Approximate values from a learned model for materials that may not exist:

With ML-r²SCAN+rVV10, we obtain for AuCrSrTe3 in #11 a Drude plasma frequency of 1.1 eV.
With ML-r²SCAN, we obtain for AgCaSi in #44 a Drude plasma frequency of 3.1 eV.
Calculations on BaCoFeNi2 in #129 with ML-r²SCAN yield a Drude plasma frequency of 3.1 eV.
With ML-r²SCAN, we obtain for Mn3Ni12Si in #123 a Drude plasma frequency of 4.5 eV.